Compound & Space group & System & Method & Remark & Result \\
\hline
C$_{4}$H$_{10}$N$_{2}$O & #14 & - & ML-r2SCAN meta-GGA & - & wavenumber of the most intense infrared band 2695 cm^-1 \\
In$_{2}$Sn$_{2}$S$_{5}$ & #164 & - & ML-r2SCAN+rVV10 and r2SCAN & - & highest infrared intensity among the vibrational modes 2515 km/mol \\
GdMg$_{2}$ & #227 & - & ML-r2SCAN meta-GGA & - & elastic stiffness C12 28 GPa \\
ScCoAl$_{2}$ & #139 & - & ML-r2SCAN meta-GGA & probably metallic, and in good metals electrons carry most of the heat & minimal lattice thermal conductivity (k$_{min}$) 1.31 W/(m·K) \\
VRuRh$_{2}$ & #123 & - & ML-r2SCAN meta-GGA & - & ε$_{2}$^inter(1.5 eV) 64 \\
Y$_{3}$Rh$_{2}$PdZn$_{3}$ & #189 & - & ML-r2SCAN meta-GGA & - & largest intraband plasma frequency 4.32 eV \\
SrBi$_{2}$Cu$_{2}$O$_{4}$Se$_{2}$ & #139 & - & ML-r2SCAN+rVV10 & - & total density of states (TDOS) at E$_{F}$ 0.445 per eV per atom \\
Rh$_{2}$WO$_{6}$ & #150 & at a temperature of 300 K & ML-r2SCAN meta-GGA & - & median lifetime of heat-carrying phonons 32.0 ps \\
La$_{2}$NiGe$_{2}$ & #44 & - & ML-r2SCAN meta-GGA & - & reflectivity (550 nm) 46.9 % \\
Cr3Ga & P4mm & - & ML-r2SCAN meta-GGA & - & ε$_{2}$^inter(0.5 eV) 32.2 \\
LaZrPd6 & Pnma & - & ML-r2SCAN meta-GGA & - & ε$_{2}$^inter(1.5 eV) 16.4 \\
RuNbMn & #107 & - & ML-r2SCAN meta-GGA & - & V/N 14.9 Å³/atom \\